Output of a DFT surrogate (not calculations):

Task: estimate the ML-r2SCAN+rVV10 result for amorphous B₀.₆₂Ca₀.₃₈O₀.₃₇N₀.₆₃ (remark: a learned potential made the glass).
Answer: mass per unit volume 2.5 g/cm3

Task: estimate the ML-r2SCAN+rVV10 result for amorphous Te₄₈Sn₃₉Si₁₃ (remark: a learned potential made the glass).
Answer: mass per unit volume 5.4 g/cm3